Surrogate-model predictions

| Formula | Method | Work of interfacial separation [J m⁻²] |
|---|---|---|
| YCu5(10-10)/silver(100) junction | estimated r2SCAN+rVV10 | 2.29 |